Approximate values: calculated results with some random noise added.

Note on Si on Sb's site next to a vacancy of Ga in zinc-blende GaSb (F-43m) (remark: Si_Sb–v_Ga can rearrange into a lower defect): transition level ε(2−/3−) measured from the VBM with approximate r2SCAN meta-GGA is 0.10 eV.
The table lists the approximate HSE06 hybrid DFT transition level ε(+/0) measured from the VBM for the Ge–Ge complex (Ge_C–Ge_C) in diamond (C) as about -0.1 eV.
If you need the transition level ε(2+/0) measured from the VBM for Ti on Si's site next to interstitial C in 4H-SiC (P63mc), approximate r2SCAN meta-GGA gives 0.7 eV.
With exchange and correlation described by approximate HSE06 hybrid DFT, the transition level ε(3+/+) measured from the VBM for a vacancy of O next to interstitial H in monoclinic ZrO2 (P21/c) (remark: the atom fills the vacancy) is about 3.1 eV.
We consider the F–W complex (F_O–W_Hf) in HfZrO4 (Pc, an ordered alloy), for which the approximate PBE0 transition level ε(0/−) measured from the VBM is about 4.98 eV.
For reference, the approximate r2SCAN meta-GGA transition level ε(0/−) measured from the VBM for the Ga–Sn complex (Ga_Si–Sn_Si) in Si is about -0.18 eV.
